# Values estimated by a neural network for possibly hypothetical materials (not calculations)

ML-r²SCAN+rVV10 run on Sn₂₀.₄In₁₁.₃Ge₃.₅O₆₄.₈ glass (remark: a learned potential made the glass) finished: Young's modulus = 117 GPa
ML-r²SCAN+rVV10 run on Sn₂₃.₇Ga₄.₅Si₄.₅La₁.₇O₆₅.₆ glass (remark: a learned potential made the glass) finished: Young's modulus = 114 GPa
ML-r²SCAN+rVV10 run on amorphous In42Ge10Se23Te25 (remark: a learned potential made the glass) finished: Young's modulus = 34 GPa
ML-r²SCAN+rVV10 run on amorphous Y67Si33 oxynitride with 63% N (remark: a learned potential made the glass) finished: Young's modulus = 125 GPa
ML-r²SCAN+rVV10 run on Sn₂₀.₁Zn₉.₉Al₈O₆₂ glass (remark: a learned potential made the glass) finished: Young's modulus = 128 GPa
ML-r²SCAN+rVV10 run on amorphous Se89W11 oxide (remark: a learned potential made the glass) finished: Young's modulus = 38 GPa
ML-r²SCAN+rVV10 run on germanium-antimony-selenium glass (12 at.% Ge, 12 at.% Sb and 76 at.% Se) (remark: a learned potential made the glass) finished: Young's modulus = 15 GPa
ML-r²SCAN+rVV10 run on amorphous Hf73Fe27 oxide (remark: a learned potential made the glass) finished: Young's modulus = 136 GPa
ML-r²SCAN+rVV10 run on amorphous In50Ge29Mg17Te4 oxide (remark: a learned potential made the glass) finished: Young's modulus = 97 GPa
ML-r²SCAN+rVV10 run on Hf₂₀.₆Ca₁₉O₆₀.₃ glass (remark: a learned potential made the glass) finished: Young's modulus = 103 GPa
ML-r2SCAN run on non-crystalline cobalt-nickel-boron (69 at.% Co, 14 at.% Ni and 17 at.% B) (remark: a learned potential made the glass; the modulus is about 15% above a fully relaxed glass's) finished: Young's modulus = 164 GPa
ML-r²SCAN+rVV10 run on amorphous Y94Ca6 oxynitride with 50% N (remark: a learned potential made the glass) finished: Young's modulus = 99 GPa
ML-r²SCAN+rVV10 run on germanium-antimony-selenium glass (19 at.% Ge, 37 at.% Sb and 44 at.% Se) (remark: a learned potential made the glass) finished: Young's modulus = 25 GPa
ML-r²SCAN+rVV10 run on silicon-tellurium-sulfur glass (5 at.% Si, 77 at.% Te and 18 at.% S) (remark: a learned potential made the glass) finished: Young's modulus = 18 GPa
ML-r²SCAN+rVV10 run on Si₂₆.₁Hf₁₀.₆O₄₃N₂₀.₃ glass (remark: a learned potential made the glass) finished: Young's modulus = 123 GPa
ML-r²SCAN+rVV10 run on tantalum-selenium-sulfur glass (58 at.% Ta, 14 at.% Se and 28 at.% S) (remark: a learned potential made the glass) finished: Young's modulus = 112 GPa
ML-r²SCAN+rVV10 run on Zr₂₂.₅Zn₁₆.₃O₆₁.₂ glass (remark: a learned potential made the glass) finished: Young's modulus = 122 GPa
ML-r2SCAN run on cobalt-silicon-boron glass (53 at.% Co, 12 at.% Si and 35 at.% B) (remark: a learned potential made the glass; the modulus is about 15% above a fully relaxed glass's) finished: Young's modulus = 217 GPa
ML-r²SCAN+rVV10 run on amorphous Si62Mg26Ba12 oxynitride with 58% N (remark: a learned potential made the glass) finished: Young's modulus = 128 GPa
ML-r2SCAN run on amorphous Fe41B49W10 (remark: a learned potential made the glass; the modulus is about 15% above a fully relaxed glass's) finished: Young's modulus = 241 GPa
ML-r²SCAN+rVV10 run on amorphous Al44Y37Hf19 oxide (remark: a learned potential made the glass) finished: Young's modulus = 131 GPa
ML-r²SCAN+rVV10 run on arsenic-selenium-sulfur glass (34 at.% As, 18 at.% Se and 48 at.% S) (remark: a learned potential made the glass) finished: Young's modulus = 14 GPa
ML-r²SCAN+rVV10 run on Ge₂₂.₆Hf₇.₇Bi₂Ti₁.₃O₆₆.₃ glass (remark: a learned potential made the glass) finished: Young's modulus = 65 GPa
ML-r²SCAN+rVV10 run on amorphous Ti33Sb48Te19 (remark: a learned potential made the glass) finished: Young's modulus = 47 GPa
ML-r²SCAN+rVV10 run on Al₁₆La₁₄.₁B₄.₇Si₄.₃O₆₀.₉ glass (remark: a learned potential made the glass) finished: Young's modulus = 86 GPa
ML-r2SCAN run on non-crystalline iron-cobalt-silicon-phosphorus (72 at.% Fe, 5 at.% Co, 6 at.% Si and 17 at.% P) (remark: a learned potential made the glass; the modulus is about 15% above a fully relaxed glass's) finished: Young's modulus = 152 GPa
ML-r²SCAN+rVV10 run on Ge₃₃.₅Si₄.₄B₂.₄O₂₀.₃N₃₉.₄ glass (remark: a learned potential made the glass) finished: Young's modulus = 123 GPa
ML-r²SCAN+rVV10 run on amorphous Te83Ba9Hf8 oxide (remark: a learned potential made the glass) finished: Young's modulus = 44 GPa
ML-r²SCAN+rVV10 run on amorphous N43Si57 at 2.551 g/cm³ (remark: a learned potential made the glass) finished: Young's modulus = 173 GPa
ML-r²SCAN+rVV10 run on amorphous Y77H20C3 at 2.215 g/cm³ (remark: a learned potential made the glass) finished: Young's modulus = 50 GPa
ML-r²SCAN+rVV10 run on Hf₃₂.₂Al₁.₃O₆₆.₄ glass (remark: a learned potential made the glass) finished: Young's modulus = 153 GPa
ML-r²SCAN+rVV10 run on arsenic-selenium-sulfur glass (11 at.% As, 56 at.% Se and 33 at.% S) (remark: a learned potential made the glass) finished: Young's modulus = 11 GPa